Machine-learning estimates, not calculations

Q: What does ML-predicted HSE06 give for Ti on Ga's site next to interstitial Li in wurtzite GaN (P63mc)?
A: The complex binding energy for (Ti(Ga)-Li(i))^{2+} formed from Ti(Ga)^{+} + Li(i)^{+} (positive means attraction) is -0.38 eV.

Q: What does ML-estimated HSE06 give for W(In)–B(In) in bixbyite indium(III) oxide?
A: The complex binding energy for (B(In)-W(In))^{3+} formed from B(In)^{0} + W(In)^{3+} (positive means attraction) is 0.6 eV.

Task: estimate the ML-estimated HSE06 result for Ni on Ga's site next to interstitial Co in zinc-blende GaP (F-43m).
Answer: complex binding energy for Fermi level at the conduction band minimum (positive means attraction) 0.35 eV

Task: estimate the ML-HSE06 result for K(i)–Ta(La) in hexagonal lanthana.
Answer: complex binding energy for Fermi level in the middle of the gap (positive means attraction) 0.19 eV